Estimates, from a fitted model

Under ambient conditions, BaPtO3 has an ML-estimated Young modulus of 88 GPa.